1. Ba6B3BrCl2O9 [P21/m]: ML-r2SCAN estimated minimum direct band gap 4.70 eV
2. Li18H14Cl4N2O6 [P-1, No. 2]: ML-r2SCAN+rVV10 estimated minimum direct band gap 4.49 eV
3. AlP3Au4Se8 [I-42d, No. 122]: ML-r2SCAN estimated minimum direct band gap 1.43 eV
4. PrLiO2 [R-3m]: ML-r2SCAN+rVV10 (remark: 4f levels left out) estimated minimum direct band gap 4.25 eV